Machine-learning estimates for materials that may not exist (not calculations).

[ML-DFT (r2SCAN)] Au3Hf on amorphous HfO2 with 2 O/nm² between them (remark: a learned potential made the glass): unrelaxed work of separation = 3.42 J/m²
[ML-r2SCAN+rVV10] Cs6Ag2SnSCl8 (space group Cm, No. 8): predicted band gap = 2.75 eV
[ML-r2SCAN with HSE06 band edges] 6H-SiC(000-1)/Mg interface (remark: this method failed a lab check): electron barrier = 1.07 eV
[ML-r2SCAN+rVV10] WS2 monolayer contacted by VS2: unrelaxed work of separation = 0.32 J/m²
[ML-DFT (r2SCAN)] Sr2ZnAgSn4 (space group Amm2): bulk modulus = 46.7 GPa
[ML-r2SCAN with HSE06's shift] amorphous (HfO2)0.623(La2O3)0.299(SiO2)0.078 (remark: a learned potential made the glass; this method failed a lab check): predicted Tauc gap = 5.50 eV
[ML-DFT (r2SCAN)] La8Co2S (space group C2/m, No. 12): resistivity at 300 K = 196 μΩ cm
[ML-r2SCAN+rVV10] InSiTe3(0001) grown on ZrH2(101) (remark: this method failed a lab check): work of separation = 0.90 J/m²
[ML-r2SCAN+rVV10] CaScSbO (10-10) surface (space group P6_3mc, No. 186): ionization potential = 3.91 eV
[ML-DFT (r2SCAN)] Ac3Y2In3O12 (space group R-3, No. 148): predicted band gap = 3.37 eV
[ML-HSE06 with spin–orbit coupling] InP0.6875As0.3125–In0.25Al0.6875Ga0.0625As heterointerface grown on GaAs(001) (remark: this method failed a lab check): electron barrier from the first layer into the second = 0.57 eV
[ML-r2SCAN, quasi-harmonic to first order] Sm5Mg2Al (space group I4/mcm): mean linear thermal expansion at 300 K by r2SCAN = 13.3 10⁻⁶/K
[ML-DFT (r2SCAN)] beta-wolfram, Ti in dilute solid solution: heat of solution from its element = -0.39 eV
[ML-DFT (r2SCAN)] rock-salt yttrium(II) oxide (1 1 1) surface: work function = 3.60 eV
[ML-DFT (r2SCAN)] amorphous (SiO2)0.83(Al2O3)0.123(B2O3)0.047 (remark: a learned potential made the glass): static dielectric constant = 4.26
[ML-hybrid DFT (HSE06)] KGaSi7O12 (space group P1, No. 1): predicted band gap = 4.45 eV
[ML-r2SCAN with HSE06 band edges] LiAlSeTe (space group R3m, No. 160), tellurium on the aluminum site (Te_Al) (remark: further charges may be stable): transition level above valence band (+1/0) = 0.86 eV
[ML-hybrid DFT (HSE06)] BaMg3ZrN4 (space group Cm, No. 8): electronic permittivity = 5.49
[ML-r2SCAN, quasi-harmonic to first order] Si3N4 (space group P31c): mean linear thermal expansion at 300 K by r2SCAN = 1.0 10⁻⁶/K
[ML-r2SCAN+rVV10] RhSe (space group Fm-3m, No. 225): bulk modulus = 156 GPa
[ML-DFT (PBEsol)] LiLaSi (10-14) surface (space group P6_3/mmc, No. 194): surface energy = 0.99 J/m²
[ML-r2SCAN+rVV10 with HSE06 band edges] MoSe2 monolayer contacted by Pt(111) (remark: this method failed a lab check): electron barrier = 1.02 eV
[ML-DFT (r2SCAN)] Y3Mg12BN12 (space group Pc): electronic permittivity by r2SCAN = 5.36
[ML-r2SCAN+rVV10] two-layer CoOH slab (remark: this method failed a lab check): work of separation = 0.668 J/m²
[ML-r2SCAN+rVV10 with HSE06 band edges] BaMoO4(101)/Ca2SiO4(010) interface: valence offset (film less substrate) = -1.01 eV
[ML-DFT (r2SCAN)] B in the Au matrix (T = 900 K): free energy of segregation to grain boundaries = -0.21 eV
[ML-DFT (r2SCAN)] Cu2HfI6 (space group P1), (010) surface: surface energy = 0.06 J/m²
[ML-DFT (r2SCAN)] Rb2K2Cd3O5 (space group P-1), (1-11) surface: ionization potential = 3.08 eV
[ML-r2SCAN+rVV10] amorphous (SiO2)0.765(Bi2O3)0.185(In2O3)0.049 (remark: a learned potential made the glass): formation energy = -2.45 eV/atom
[ML-DFT (r2SCAN)] Pb3Sc on amorphous Al2O3 with 2 O/nm² between them (remark: a learned potential made the glass): unrelaxed work of separation = 1.94 J/m²
[ML-HSE06 with spin–orbit coupling] Si0.6875Ge0.3125/Si0.71875Ge0.28125 on Si0.25Ge0.75(001) (remark: this method failed a lab check): hole barrier from the first layer into the second = 0.02 eV
[ML-DFT (r2SCAN)] TiIr4B4 (space group P4_2/n, No. 86), pair of B_Ir and Ir_B antisite defects, charge: 0: energy to exchange two nearby atoms = 3.25 eV